amorphous Sb76P18Sn6 oxide by ML-r2SCAN+rVV10 (remark: a learned potential made the glass) -> formation energy E_f -1.6 eV per atom
a-Ta0.53Si0.29Y0.11Sc0.07O1.088N0.725 by ML-HSE06 (remark: a learned potential made the glass) -> estimated band gap (tail states included) 3.4 eV
intermetallic Ti6CoCa2 in Amm2, no. 38 by ML-r²SCAN -> estimated energy band gap 0.0 eV
a-Y0.9Hf0.1O1.55/MoTe2 monolayer insulator-semiconductor interface by ML-r2SCAN with hybrid band edges (remark: a learned potential made the glass; this method failed a lab check) -> band offset CBM(Y0.9Hf0.1O1.55) − CBM(MoTe2) 2.8 eV
amorphous 86.4SiO2-13.6Al2O3 (mol%) by ML-r²SCAN (remark: a learned potential made the glass) -> estimated band gap (tail states included) 4.9 eV
ZrNCl monolayer contacted by Ta2Se by ML-r2SCAN+rVV10 with HSE06 band edges (remark: this method failed a lab check) -> electron Schottky barrier 0.2 eV
α-In2Se3 monolayer (octahedral In down) contacted by Al(110) by ML-r2SCAN+rVV10 -> work of adhesion W_adh for rigid separation 1.7 J m-2
MgPb4O8 in R-3m, neutral Mg vacancy, Mg-rich by ML-r2SCAN+U -> formation energy 7.6 eV
Sc7HoB8Se8O16 in Cmc21, no. 36, germanium replacing scandium by ML-r2SCAN with HSE06 band edges (remark: further charges may be stable; 4f levels left out) -> transition level ε(0/−) measured from the VBM 1.1 eV
CaZrS3/LaScO3 heterojunction, (001) orientation, at the in-plane lattice constant of NaTa0.25Nb0.75O3 by an ML model of a dielectric-dependent hybrid with spin–orbit coupling (remark: this method failed a lab check) -> band offset CBM(LaScO3) − CBM(CaZrS3) 2.0 eV
Ba3Ni12Bi3P36Pd in Pmm2 by ML-HSE06 -> estimated energy band gap 0.0 eV
Co2Si(100) on MgO(100) by ML-r2SCAN+rVV10 (remark: this method failed a lab check) -> W_sep 1.6 J m-2
lenaite (silver iron disulfide), (110)-oriented surface, from the bulk band edges by ML-HSE06 -> VBM depth below vacuum 6.9 eV
KBr(110)/SrBi2O4(100) interface by ML-r2SCAN+rVV10 with HSE06 band edges -> band offset VBM(KBr) − VBM(SrBi2O4) -0.9 eV
lithium cadmium bromide Li2CdBr4 in Cmmm, no. 65 by ML-HSE06 -> estimated energy band gap 4.5 eV
a-Mg56C23H21 (2.174 g/cc) by ML-r2SCAN+rVV10 (remark: a learned potential made the glass) -> formation energy E_f 0.1 eV per atom
NdFrPo2(10-11) surface in P63/mmc, no. 194 by ML-r2SCAN+rVV10 (remark: 4f levels left out) -> VBM depth below vacuum 4.0 eV
KNbO3/AgNbO3 heterojunction, (001) orientation, at the in-plane lattice constant of Na0.5Ag0.5SbO3 by an ML model of a dielectric-dependent hybrid with spin–orbit coupling (remark: this method failed a lab check) -> band offset CBM(AgNbO3) − CBM(KNbO3) 0.1 eV
a-As9Si3S80Te8 by ML-r2SCAN+rVV10 (remark: a learned potential made the glass) -> dens. 2.6 g/cc
Ir in Al at 900 K by ML-r²SCAN -> segregation free energy at grain boundaries (ΔF_seg) -0.6 eV
C8H15ClFNO4 in P-1, no. 2 by ML-HSE06 -> estimated energy band gap 6.3 eV
lanthanum(III) oxide (La2O3) in Pbcn, no. 60 by ML-DD-RSH-CAM -> estimated energy band gap 6.4 eV
gadolinium zinc carbide Gd4Zn3C4 in P2/m, no. 10 by ML-r²SCAN -> G-modulus 37 GPa
yttrium bismuth iron oxide Y2BiFeO7 in Imma, no. 74, (011)-oriented surface, from the bulk band edges by ML-r2SCAN+U -> VBM depth below vacuum 6.0 eV
molybdenum gold sulfide Mo7Au7S16 in I-4, no. 82 by ML-r²SCAN -> estimated energy band gap 0.0 eV
YZn12 on N-terminated diamond(110) by ML-r2SCAN with HSE06 band edges (remark: this method failed a lab check) -> electron Schottky barrier 2.4 eV
MgCa2(AsO4)2 in P21/c by ML-r²SCAN -> ε(0) 9
tin niobium oxide SnNbO3 in Fd-3m, no. 227 by ML-r²SCAN -> G-modulus 49 GPa
NbPtSi on AlGaAs2(110) by ML-r²SCAN -> interfacial energy 1.2 J m-2
amorphous 80.2ZnO-16.2In2O3-3.6La2O3 (mol%) by ML-r2SCAN+rVV10 (remark: a learned potential made the glass) -> Young's modulus (Y) 95 GPa
a-Si88C12 (2.244 g/cc) by ML-r2SCAN+rVV10 (remark: a learned potential made the glass) -> Young's modulus (Y) 121 GPa
a-Ti0.6Zn0.4O1.6/GaN insulator-semiconductor interface by ML-r2SCAN with hybrid band edges (remark: a learned potential made the glass; this method failed a lab check) -> band offset CBM(Ti0.6Zn0.4O1.6) − CBM(GaN) 0.9 eV